Zn3Sb2P4 in P2, #3, vacancy on the P sublattice / ML-r2SCAN+rVV10 with HSE06 band edges (remark: further charges may be stable) / E(0/+) - E_VBM: 0.5 eV
NbIr in Pmma, (011) surface / ML-r2SCAN / workfunction: 4.4 eV
a-Sn0.56Te0.44 / ML-r2SCAN+rVV10 (remark: a learned potential made the glass) / mass density (ρ): 6.0 g/cm³
BeInGaS4 in Fd-3m, #227 / ML-r2SCAN / modulus of rigidity: 43 GPa
a-Ga0.18Ge0.13Te0.69 / an ML model of a learned potential / mass density (ρ): 5.3 g/cm³
Ti4Mn4Zn3Co4Ge in F-43m / ML-r2SCAN / modulus of rigidity: 69 GPa
In0.3125Ga0.6875As0.75Sb0.25/AlAs interface (substrate: InP(110)) / ML-HSE06 + SOC (remark: this method failed a lab check) / barrier height for electrons going from In0.3125Ga0.6875As0.75Sb0.25 to AlAs: 0.6 eV
Sr2MgO3Br in P4/nmm / ML-r2SCAN+U / plasma frequency: 1.4 eV
NiMo2O6 in P21 / ML-r2SCAN+U (remark: without LO-TO splitting) / highest-frequency Γ mode without LO–TO splitting: 842 cm^-1
ScTi2Rh2 in I4/mmm, #139, neutral vacancy on the Ti sublattice, Ti-rich / ML-r2SCAN / formation enthalpy: 2.0 eV
Fm-3m Pt(100) on Fm-3m Cs2PtCl6(100) / ML-r2SCAN+rVV10 (remark: this method failed a lab check) / work per unit area to separate the interface into two free surfaces: 0.4 J/m2
ordered Rb0.2K0.8Br in Immm, #71, (107) surface plane / ML-r2SCAN+rVV10 / ionization energy: 6.1 eV
MgPt5As in P4/mmm, #123, (001) surface plane / ML-RPBE / RPBE E_ad(OOH): 4.0 eV
Sr(LuF4)2 in C2/m, #12 / ML-r2SCAN / direction-averaged coefficient of linear thermal expansion (CLTE) at 300 K: 16 ppm/K
La2YAl3 in Cmmm, #65 / ML-r2SCAN / formation energy per atom: -0.4 eV/atom
Nb6C5 on AlGaAs2(001) / ML-r2SCAN / interfacial energy γ: 1.2 J/m2
InBi/Ga2AsSb(110) Schottky junction / ML-r2SCAN with HSE06 band edges (remark: this method failed a lab check) / n-type SBH: 0.3 eV
HoCo2B2 in I4/mmm, #139 / ML-r2SCAN / plasma frequency: 4.5 eV
NiSiSe in Pca21, #29 / ML-HSE06 / predicted electronic band gap: 0.1 eV
Zr3Al2SiO5 in P63mc, #186 / ML-r2SCAN+rVV10 / incompressibility: 181 GPa
Mg4SiC3 in C2/c, #15, (100) surface plane / ML-r2SCAN / ionization energy: 3.4 eV
amorphous Al0.5Ca0.5O0.76N0.33 on Ge / ML-r2SCAN with hybrid band edges (remark: a learned potential made the glass; this method failed a lab check) / electron injection barrier: 2.0 eV
C4H14F6N8O2Si in P-1, #2 / ML-r2SCAN+rVV10 / hole effective mass: 9 mₑ
K4Ta3O10 in I4/mmm, #139, K and Ta on each other's sites, charge: 0 / ML-r2SCAN / formation energy of a close antisite pair: 4.7 eV
Al0.6875Ga0.3125P/In0.625Al0.125Ga0.25As0.0625P0.9375 interface (substrate: GaAs(001)) / ML-HSE06 + SOC (remark: this method failed a lab check) / barrier height for holes going from Al0.6875Ga0.3125P to In0.625Al0.125Ga0.25As0.0625P0.9375: -0.2 eV
Pd5Ga4P in P4/mmm, #123 / ML-PBEsol / formation energy per atom: -0.5 eV/atom
NdIrO3 in Pnma, #62 / ML-r2SCAN / electronic part of the relative permittivity (ε_el): 8
LaGa2/GaN(10-10) Schottky junction / ML-r2SCAN with HSE06 band edges (remark: this method failed a lab check) / n-type SBH: 1.0 eV
SrCa3Mg2In4Se12 in Pmmm / ML-DD-r2SCANH with spin-orbit coupling / predicted electronic band gap: 1.4 eV
Ni9PdPt2 in P4/mmm, #123 / ML-r2SCAN / predicted electronic band gap: 0.0 eV
GdLu2H3O3 in I-4m2, #119 / ML-HSE06 / predicted electronic band gap: 4.6 eV
Sc2Se3(001) [Fddd]/InP(110) [F-43m] heterostructure / ML-r2SCAN+rVV10 with HSE06 band edges / barrier height for holes going from Sc2Se3 to InP: 0.0 eV